compound; space group; functional; limiting efficiency of a 0.5-micrometre-thick solar cell based on the direct absorption spectrum [%]
Lu2NiF8; C2/m, #12; ML-r²SCAN+U shifted to the HSE06 gap; 0.0
dimagnesium germanide; Fm-3m, #225; ML-r²SCAN shifted to the HSE06 gap; 2.8
ZnSn(CrO4)3; R3c; ML-r²SCAN shifted to the HSE06 gap; 0.4
C2O3; P21/c, #14; ML-r²SCAN+rVV10 shifted to the HSE06 gap; 0.0
Na2Li4UO6; P-3m1; ML-r²SCAN shifted to the HSE06 gap with spin–orbit coupling; 0.1
sodium hexafluoroarsenate(V); Fm-3m, #225; ML-r²SCAN shifted to the HSE06 gap; 0.0
C6H8Pb2F6N4; Imm2, #44; ML-r²SCAN+rVV10 shifted to the HSE06 gap; 0.0
LuY2BiO7; Cmcm, #63; ML-r²SCAN shifted to the HSE06 gap; 2.9
C8H4F4N2O4; C2/c, #15; ML-r²SCAN+rVV10 shifted to the HSE06 gap; 0.3
Ca3Zr3CuSnF24; P212121, #19; ML-r²SCAN+U shifted to the HSE06 gap; 0.0
Sn3As4O14; P21/c, #14; ML-r²SCAN shifted to the HSE06 gap; 0.1
BaP2WO9; P42/m, #84; ML-r²SCAN shifted to the HSE06 gap; 0.0
CaPdF4; I4/mcm, #140; ML-r²SCAN shifted to the HSE06 gap; 0.2
Ba2RaMgAl2F14; C2/c; ML-r²SCAN shifted to the HSE06 gap; 0.0
RaFBr; P4/nmm; ML-r²SCAN+rVV10 shifted to the HSE06 gap; 0.0
La6CoGe2S14; P3, #143; ML-r²SCAN shifted to the HSE06 gap; 3.3
Cs5NaH6; C2/m, #12; ML-r²SCAN+rVV10 shifted to the HSE06 gap; 1.3
Sr2BiF; Cmce; ML-r²SCAN+rVV10 shifted to the HSE06 gap; 26.9
BaVO3Cl; Pnma, #62; ML-r²SCAN shifted to the HSE06 gap; 0.4
Y4As2Se3; Immm, #71; ML-r²SCAN+rVV10 shifted to the HSE06 gap; 12.5
C9H10PbO12Tb; P-1, #2; ML-r²SCAN+rVV10 shifted to the HSE06 gap; 0.0
Rb4NiAuAs2; C2/m; ML-r²SCAN+rVV10 shifted to the HSE06 gap; 21.6
BaSrCaWN4; C2/c; ML-r²SCAN shifted to the HSE06 gap; 1.6
PbNdCuSe3; Pnma, #62; ML-r²SCAN shifted to the HSE06 gap; 17.8